Q: What does ML-DFT (r2SCAN) give for a Ba/AlN(10-10) stack?
A: The interface energy per unit area is 1.61 J/m^2.